The numbers that follow are not calculations or measurements: all are machine-learned estimates of what the specified method would give. Some random noise has been added.

The estimated r2SCAN functional places the bulk-to-interface transfer energy (dopant energy at the best interface site minus that in the semiconductor) for an interstitial Na atom at the boundary between Si(001) and a film of amorphous La2O3 (remark: an idealized interface; a learned potential made the glass) at -2.8 eV.
The estimated r2SCAN minimum segregation energy (interface minus semiconductor interior, at the most favourable site) for interstitial S at an interface site in the La3Sn7 (relaxed from COD 1563210)/SiGe(001) stack (remark: an idealized interface) is about -4.3 eV.
We consider interstitial W in the interfacial region of CoSi2/Ge(111) (remark: an idealized interface), for which the estimated r2SCAN segregation energy (final minus initial energy as the dopant leaves the semiconductor interior for the best interface site) is about -4.1 eV.
Q: What is the estimated r2SCAN segregation energy (negative when the best interface site is more stable than a site inside the semiconductor) for a single Zr interstitial at the junction of amorphous Ta0.7Ga0.3O2.2 and Si(001) (remark: an idealized interface; a learned potential made the glass)? A: about -2.1 eV.
Result for As on a host lattice site at an interface site in the NiP (relaxed from COD 1537574)/Si(110) stack (remark: an idealized interface), estimated r2SCAN level, solute segregation energy (energy with the dopant at its preferred interface site less that with it in the semiconductor): -0.72 eV.
Density functional theory with estimated r2SCAN puts the interface segregation energy for Sc at an interstitial site sitting between the amorphous HfSiO4 film and the Si(001) surface (remark: an idealized interface; a learned potential made the glass) at -1.3 eV.
Using estimated r2SCAN, we find that the segregation energy (negative when the best interface site is more stable than a site inside the semiconductor) for a single vanadium interstitial at the interface of Si(111) with an overlayer of Ta2AlC (remark: an idealized interface) is -1.74 eV.
Turning to a single Pd interstitial sitting between the Sn film and the Si(111) surface (remark: an idealized interface), the estimated r2SCAN segregation energy (best interface site versus semiconductor bulk, negative values favour pile-up) amounts to -1.93 eV.
The estimated r2SCAN value of the best-site segregation energy (interface minus semiconductor interior) for a single Fe interstitial in the interfacial region of amorphous ErLaO3/Si(001) (remark: an idealized interface; a learned potential made the glass) is -1.1 eV.
Within estimated r2SCAN, the segregation energy (energy change on moving the dopant from inside the semiconductor to its most stable interface site) for Zn at an interstitial site at the buried interface of Cd-covered Si(001) (remark: an idealized interface) comes to -1.8 eV.
Applied to Tl on Ge(001) with C on a host lattice site at the interface (remark: an idealized interface), estimated r2SCAN gives the best-site segregation energy (interface minus semiconductor interior) as -0.35 eV.
The estimated r2SCAN data give the segregation energy (best interface site versus semiconductor bulk, negative values favour pile-up) for the TaNi2 (relaxed from COD 1522278)/Si(111) heterointerface hosting As at a site normally held by Si (remark: an idealized interface) as about -0.69 eV.
For an extra Sc atom between lattice sites at the plane of contact between Ti2AlN and Si(110) (remark: an idealized interface), we find the estimated r2SCAN solute segregation energy (energy with the dopant at its preferred interface site less that with it in the semiconductor) to be -3.0 eV.
If you need the interface segregation energy (referenced to the dopant inside the semiconductor, negative if the best interface site attracts it) for the S-on-Si substitution at the buried interface of Sr5Ge3-covered SiGe(001) (remark: an idealized interface), estimated r2SCAN gives about -1.4 eV.
With estimated r2SCAN, the solute segregation energy (energy with the dopant at its preferred interface site less that with it in the semiconductor) for an interface between Hf5Si3 (Mn5Si3 type) and Ge(111) containing the S_i defect (remark: an idealized interface) is -5.1 eV.
The short answer is that the estimated r2SCAN dopant segregation energy for an extra Co atom between lattice sites at the plane of contact between amorphous Ca0.8Ge0.2O1.2 and SiGe(001) (remark: an idealized interface; a learned potential made the glass) is -0.21 eV.
Using estimated r2SCAN, we find that the segregation energy (dopant energy at the best interface site minus that inside the semiconductor) for a single Se atom replacing Si at the plane of contact between Pt2Si and Si(111) (remark: an idealized interface) is -1.5 eV.
